Approximate values from a learned model for possibly hypothetical materials

We ran ML-HSEsol on orthorhombic Ac$_{6}$Y$_{4}$Zn$_{5}$S$_{20}$ (Cmce) and found that its bandgap calculated with spin–orbit coupling (SOC) is 2.44 eV.
We ran ML-r2SCAN on tetragonal Y$_{8}$In$_{16}$Ga$_{8}$PtAu$_{7}$ (I4mm) and found that its bandgap calculated with spin–orbit coupling (SOC) is 0.00 eV.
When monoclinic Ca$_{3}$Tl$_{3}$In$_{8}$ (C2/m) is calculated with ML-r2SCAN, the bandgap calculated with spin–orbit coupling (SOC) is 0.00 eV.
When V4RhPt (P4/mmm) is calculated with ML-r2SCAN, the bandgap calculated with spin–orbit coupling (SOC) is 0.00 eV.
When trigonal NbInSi$_{4}$Te$_{6}$ (P-3m1) is calculated with ML-r²SCAN+rVV10, the bandgap calculated with spin–orbit coupling (SOC) is 0.01 eV.
We ran ML-HSE06+D3 on Cd3Te2S (P3m1) and found that its bandgap calculated with spin–orbit coupling (SOC) is 0.76 eV.
We ran ML-HSE06 on Rb4ScB3Br12Cl4 (P1) and found that its bandgap calculated with spin–orbit coupling (SOC) is 4.21 eV.
We ran ML-HSE06+D3 on tetragonal Ba$_{2}$CuLaO$_{3}$Te (P4/nmm) and found that its bandgap calculated with spin–orbit coupling (SOC) is 2.30 eV.